Properties predicted by machine learning for real and hypothetical materials (not first-principles results)

According to ML-r2SCANh, copper(II) tantalate [R3] has a ΔEf of -2.56 eV per atom. At the ML-DFT (r2SCAN) level, Pt3CuAg5 [Cmcm] shows a room-temperature resistivity of 5.2 μΩ·cm. According to ML-DFT (r2SCAN), dilute-limit O incorporation in iridium [Fm-3m] has an impurity solution energy relative to its pure element of 1.88 eV. According to ML-DFT (r2SCAN), Al4CuSc [I4/mmm] has a Drude plasma frequency of 5.11 eV. At the ML-DFT (r2SCAN) level, the (311) surface of Fe3Zn [Fm-3m] shows an E_vac − EF of 4.10 eV. At the ML-DFT (r2SCAN) level, a-SiO2/a-HfO2 (oxide layer: 75% Po + 25% Dy) (remark: a learned potential made the glass; this method failed a lab check; the HfO2 is largely crystalline) shows a threshold voltage shift of -0.785 V. According to ML-DFT (r2SCAN), the (110) surface of VIr3 [Fm-3m] has an E_surf of 3.13 J/m^2. At the ML-HSE06 + SOC level, the Ga0.375In0.625P/In0.125Al0.75Ga0.125As heterojunction on GaAs(001) (remark: this method failed a lab check) shows a conduction band step from the first layer to the second layer of 0.20 eV. According to ML-r2SCAN+rVV10, CoIrSb3Si3 [C2/m] has a predicted VBM–CBM gap of 0.00 eV. At the ML-r2SCAN+rVV10 with HSE06 band edges level, trigonal BeF2(10-10) deposited on cubic CdTe(110) shows a valence band step from the substrate to the film of -6.04 eV. According to ML-DFT (r2SCAN), H6O6RaSn [P21/c] has a shear modulus of 21.8 GPa. According to ML-DFT (r2SCAN), potassium yttrium double tungstate [P-3m1] has an electron effective mass of 1.48 mₑ. At the ML-DFT (r2SCAN) level, O5SbTa [Cc] shows a static relative permittivity of 18.9. At the ML-hybrid DFT (HSE06) level, amorphous Si52Al48 oxynitride with 34% N (remark: a learned potential made the glass) shows a predicted band gap (tail states included) of 4.44 eV. According to ML-DFT (r2SCAN), Ca12Ir4Mg3S24Sr [P-1] (remark: without LO-TO splitting) has a highest phonon wavenumber at q = 0 (without LO–TO splitting) of 382 cm-1. At the ML-r2SCANh level, InN5Si3 [Imm2] (remark: without LO-TO splitting) shows a highest phonon wavenumber at q = 0 (without LO–TO splitting) of 1131 cm-1. According to ML-HSE06 + SOC, the Cd0.1875Zn0.8125Se/In0.5Al0.125Ga0.375As0.25P0.75 heterojunction on Ge(110) (remark: this method failed a lab check) has a conduction band step from the first layer to the second layer of 0.19 eV. At the ML-r2SCAN, quasi-harmonic to first order level, O4PdTi [P2/m] shows an average linear CTE at 300 K (r2SCAN) of 6.4 ppm/°C. According to ML-DFT (r2SCAN), Nb7Nd8O32V [P2] has a high-frequency dielectric constant ε∞ (r2SCAN) of 4.55. According to ML-DFT (r2SCAN), Al2DySi2(10-12) surface [P-3m1] has an E_surf of 0.91 J/m^2. According to ML-DFT (r2SCAN), CoGaPu [P-62m] has a Drude plasma frequency of 1.90 eV. According to ML-DFT (r2SCAN), Ba4Ca3Rh2 [C2/m] has a predicted VBM–CBM gap of 0.00 eV. According to ML-DFT (r2SCAN), O3RaSr2 [Immm] has a bulk modulus K of 81 GPa. At the ML-r2SCAN with HSE06 band edges level, a Si interstitial (Si_{i}) in KS4SiY [P21] (in the growth that favours it most) (remark: further charges may be stable) shows an energy of defect formation with the Fermi level at the gap centre of 2.77 eV.